ML estimates for materials that may not exist

[ML-r2SCAN] a-Co–Mo–B (60 at.% Co, 20 at.% Mo and 20 at.% B) (remark: a learned potential made the glass): density = 8.83 g/cm³
[ML-r²SCAN+rVV10 with HSE06 band edges] tetragonal iron platinum (100)/cubic silicon (111) interface (remark: this method failed a lab check): electron barrier = 0.58 eV